Surrogate-model predictions

Calculations on P63/mmc Mg(0001) on Fm-3m Ar(111) with estimated r2SCAN+rVV10 (remark: this method failed a lab check: work of separation) yield a work of separation of 0.14 J/m^2.
Calculations on a GeO$_{2}$(10$\bar{1}$0) [P3$_{1}$21]/GdTaO$_{4}$(001) [P2/c] stack with estimated r2SCAN+rVV10 yield a work of separation of 2.5 J/m^2.
With estimated r2SCAN+rVV10, we obtain for an AuZn(110) [Pm$\bar{3}$m]/PbI$_{2}$(0001) [P6$_{3}$mc] [4H polytype] stack (remark: this method failed a lab check: work of separation) a work of separation of 0.31 J/m^2.
With estimated r2SCAN+rVV10, we obtain for a HfMo$_{2}$(110) [Fd$\bar{3}$m]/Os(0001) [P6$_{3}$/mmc] stack a work of separation of 5.41 J/m^2.
Calculations on a SiC(110) [F$\bar{4}$3m]/KMgF$_{3}$(110) [Pm$\bar{3}$m] stack with estimated r2SCAN+rVV10 yield a work of separation of 1.67 J/m^2.
With estimated r2SCAN+rVV10, we obtain for a HfSiS(001) [P4/nmm]/Ba$_{3}$As$_{14}$(011) [P2$_{1}$/c] stack (remark: this method failed a lab check: work of separation) a work of separation of 0.24 J/m^2.
With estimated r2SCAN+rVV10, we obtain for I4/m Ti4O5(101) on I4/mcm Ta2Ni(211) a work of separation of 4.23 J/m^2.
Calculations on an AlTi$_{4}$N$_{3}$(0001) [P6$_{3}$/mmc]/LaSb(100) [Fm$\bar{3}$m] stack with estimated r2SCAN+rVV10 yield a work of separation of 2.34 J/m^2.
With estimated r2SCAN+rVV10, we obtain for AgMg(110) on TaN(10−10) (tungsten carbide structure) (remark: this method has passed no lab check, and failed one on pairs that react) a work of separation of 1.68 J/m^2.
With estimated r2SCAN+rVV10, we obtain for I4/m Ti4O5(001) on Pm-3m RuAl(100) a work of separation of 5.33 J/m^2.
With estimated r2SCAN+rVV10, we obtain for a Ni$_{3}$Sn$_{4}$(100) [C2/m]/NaYS$_{2}$(0001) [R$\bar{3}$m] stack (remark: this method failed a lab check: work of separation) a work of separation of 0.98 J/m^2.
Calculations on a CsN$_{3}$(110) [I4/mcm]/Li$_{3}$N(10$\bar{1}$0) [P6/mmm] stack with estimated r2SCAN+rVV10 yield a work of separation of 0.32 J/m^2.
Calculations on F-43m AgI(100) on Ia-3 AgSbF6(100) with estimated r2SCAN+rVV10 yield a work of separation of 0.45 J/m^2.
With estimated r2SCAN+rVV10, we obtain for a HfH$_{2}$(101) [I4/mmm]/TiIr$_{3}$(100) [Pm$\bar{3}$m] stack a work of separation of 4.48 J/m^2.
With estimated r2SCAN+rVV10, we obtain for a KBiS$_{2}$(10$\bar{1}$4) [R$\bar{3}$m]/YSF(10$\bar{1}$0) [P6$_{3}$/mmc] stack a work of separation of 0.45 J/m^2.
With estimated r2SCAN+rVV10, we obtain for Fm-3m Al(110) on Fm-3m Cs2PtCl6(110) (remark: this method failed a lab check: work of separation) a work of separation of 0.46 J/m^2.
Calculations on Pm-3m YZn(100) on Pm-3m Ca3BiN(110) with estimated r2SCAN+rVV10 (remark: this method failed a lab check: work of separation) yield a work of separation of 1.34 J/m^2.
With estimated r2SCAN+rVV10, we obtain for a V$_{3}$Si(111) [Pm$\bar{3}$n]/GaN(111)A [F$\bar{4}$3m] stack (remark: this method failed a lab check: work of separation) a work of separation of 4.5 J/m^2.
With estimated r2SCAN+rVV10, we obtain for the LiTaO$_{3}$(11$\bar{2}$0)–Al(111) interface (remark: this method failed a lab check: a work of adhesion's change between two substrates) a work of separation of 1.39 J/m^2.
Calculations on a Li(110) [Im$\bar{3}$m]/BaSrTi$_{2}$O$_{6}$(110) [I4mm] [perovskite (100)] stack with estimated r2SCAN+rVV10 (remark: this method failed a lab check: work of separation) yield a work of separation of 1.83 J/m^2.
Calculations on Im-3m W(110) on P-3m1 La2O3(01-11) with estimated r2SCAN+rVV10 (remark: this method failed a lab check: work of separation) yield a work of separation of 1.5 J/m^2.
Calculations on a LaZn(100) [Pm$\bar{3}$m]/BaSb$_{2}$O$_{6}$(10$\bar{1}$2) [P$\bar{3}$1m] stack with estimated r2SCAN+rVV10 (remark: this method failed a lab check: work of separation) yield a work of separation of 3.46 J/m^2.
Calculations on a Ti$_{5}$Si$_{3}$(10$\bar{1}$0) [P6$_{3}$/mcm]/PbSe(110) [Fm$\bar{3}$m] stack with estimated r2SCAN+rVV10 (remark: this method failed a lab check: work of separation) yield a work of separation of 2.19 J/m^2.
Calculations on a Ni$_{3}$Ge(111) [Pm$\bar{3}$m]/Ca$_{2}$ZnN$_{2}$(001) [I4/mmm] stack with estimated r2SCAN+rVV10 (remark: this method failed a lab check: work of separation) yield a work of separation of 1.22 J/m^2.
Calculations on Fm-3m HfO2(111) on P-3m1 PtS2(0001) with estimated r2SCAN+rVV10 yield a work of separation of 0.61 J/m^2.
Calculations on a NbN(10$\bar{1}$0) [P$\bar{6}$m2]/KLuS$_{2}$(10$\bar{1}$1) [R$\bar{3}$m] stack with estimated r2SCAN+rVV10 (remark: this method failed a lab check: work of separation) yield a work of separation of 0.41 J/m^2.
With estimated r2SCAN+rVV10, we obtain for Im-3m Fe(100) on Fd-3m ZnAl2O4(111) (remark: this method failed a lab check: work of separation) a work of separation of 2.09 J/m^2.
With estimated r2SCAN+rVV10, we obtain for a TiNiSn(110) [F$\bar{4}$3m]/NdAlO$_{3}$(11$\bar{2}$0) [R$\bar{3}$c] stack a work of separation of 1.8 J/m^2.
Calculations on Ba(110) on WSi-ended W5Si3(110) (W5Si3 structure) with estimated r2SCAN+rVV10 (remark: this method has passed no lab check, and failed one on pairs that react) yield a work of separation of 2.08 J/m^2.
With estimated r2SCAN+rVV10, we obtain for the LaScO$_{3}$(001)–CuZn(110) interface (remark: this method failed a lab check: a work of adhesion's change between two substrates) a work of separation of 1.05 J/m^2.
Calculations on Fm-3m LaS(100) on I4/mmm Cs2HgO2(101) with estimated r2SCAN+rVV10 (remark: this method failed a lab check: work of separation) yield a work of separation of 0.77 J/m^2.
Calculations on a BaPd(111) [Cmcm]/Ti(0001) [P6$_{3}$/mmc] stack with estimated r2SCAN+rVV10 yield a work of separation of 2.51 J/m^2.